Estimated by a model fitted to DFT

monoclinic Ga4GeO8 (001) with an orthorhombic Ca2Ge (001) overlayer was studied in estimated r2SCAN+rVV10, where its work of separation equals 1.69 J/m². tetragonal BaMoO4 (001) with a cubic LiBr (100) overlayer was studied in estimated r2SCAN+rVV10, where its work of separation equals 0.71 J/m². Within estimated r2SCAN+rVV10, monoclinic Y2GeO5 (110) with a tetragonal CoPt (101) overlayer (remark: this method failed a lab check: work of separation) is found to have a work of separation of 1.33 J/m². Pnma LaInO3(100) on I-42d MgGeAs2(110) was studied in estimated r2SCAN+rVV10, where its work of separation equals 1.36 J/m². Within estimated r2SCAN+rVV10, tetragonal SrO2 (001) with a fcc Cu (111) overlayer (remark: this method failed a lab check: work of separation) is found to have a work of separation of 0.77 J/m². P6/mmm La10Si8O3(10-10) on I4/mmm MoSi2(001) was studied in estimated r2SCAN+rVV10, where its work of separation equals 2.3 J/m². tetragonal CdZnTe2 (100) [zincblende (110)] with a trigonal HfS2 (0001) overlayer was studied in estimated r2SCAN+rVV10, where its work of separation equals 0.21 J/m². Within estimated r2SCAN+rVV10, P-6m2 NbN(10-10) on Fm-3m ThN(100) is found to have a work of separation of 2.64 J/m². Within estimated r2SCAN+rVV10, cubic LaAlO3 (110) with a hexagonal LaGa2 (0001) overlayer (remark: this method failed a lab check: work of separation) is found to have a work of separation of 1.42 J/m². Within estimated r2SCAN+rVV10, P63/mmc Ti(10-10) on P4/nmm BaZrN2(001) (remark: this method failed a lab check: work of separation) is found to have a work of separation of 1.89 J/m². rhombohedral Cs2O (10-14) with a B2 PrMg (110) overlayer was studied in estimated r2SCAN+rVV10 (remark: this method failed a lab check: work of separation), where its work of separation equals 0.74 J/m². Within estimated r2SCAN+rVV10, tetragonal LaCuOSe (100) with a half-Heusler NbFeSb (110) overlayer is found to have a work of separation of 1.58 J/m².